Surrogate-model predictions

Q: What does surrogate HSE06 give for the complex formed by a silicon-on-hafnium substitution and a copper interstitial (Si_Hf–Cu_i) in ferroelectric orthorhombic hafnium dioxide (remark: shallow levels aren't counted)?
A: The transition level above valence band (+3/+2) is 0.69 eV.